Estimates for ideal, clean interfaces

[ML-r2SCAN+rVV10] C2/m AlNbO4(001) on R-3 BaSnF6(11-20): work of separation = 0.7 J/m^2
[ML-r2SCAN+rVV10] Cu3Al(100) [Pmmn]/Ca2PI(0001) [R-3m] junction (remark: this method failed a lab check: work of separation): work of separation = 0.2 J/m^2
[ML-r2SCAN+rVV10] ZrMo2(100) [Fd-3m]/BaI2(100) [Pnma] junction (remark: this method failed a lab check: work of separation): work of separation = 1 J/m^2
[ML-r2SCAN+rVV10] Sr3BiN(110) [Pm-3m]/CuI(110) [F-43m] junction: work of separation = 0.6 J/m^2